Estimates, from a fitted model

Columns: ML-estimated atomic volume [Å³]; ML-estimated formation enthalpy [eV/atom]; ML-estimated bulk modulus [GPa]
Ag8SiO6, 14.7 -0.73 84
K0.4Na0.6NbO3, 12.6 -2.7 129
In0.95Fe0.05B3O6, 9.9 -2.5 130
Lu4GeBr6, 29 -1.8 29.2
LuSn2, 25 -0.57 68
HgBi4S8, 25 -0.30 41.0
Eu9Zn4Bi9 (space group Pbam), 32 -0.8 37.8
Ce3Ga2I3O6, 21 -2.7 53
Ag3Gd3Sb4, 25 -0.78 69
HoBiAu, 25 -0.75 80
Na8C3SN4O2, 15.6 -0.9 31.7
Ti5Al3B (space group P6_3/mcm), 15.4 -0.49 124
NaAgB2H10Br2 (space group P-1), 12.5 -0.34 16.4
VH8CNO3, 8.3 -0.8 27.3
NiGa2Se4, 22 -0.66 39.1
Al2FeBr, 18.5 -0.53 51
TiV2O7, 15.2 -2.6 58
Na3BiO2, 18.5 -1.3 33.6
AgH5SClC3O, 12.5 -0.26 14.1
Li3FeF6 (space group R-3), 10.3 -2.9 54
NaGaSi3O8, 12.9 -2.9 59
CdP2H4C6S3O4, 14.4 -0.51 12.4
RbAu3O2ClH2, 18.4 -0.66 26.6
Rb2ZnGe9Se9, 27 -0.46 21.3
BaSrAg2S0.12Se1.88F2, 21 -2.2 54
Sr4Pt3S2, 25 -1.4 72
Pr3Si2Se8Cl, 26 -1.5 48.4
C3H7S2Cl2 (space group Pnnm), 13.2 -0.15 8.2
La3Fe0.25Co0.75YbS7, 22 -2.1 67
ZnHgSeI, 29 -0.50 27.1
Sm2Te5O13, 15.1 -1.9 60
MgZnSi2As4, 22 -0.31 71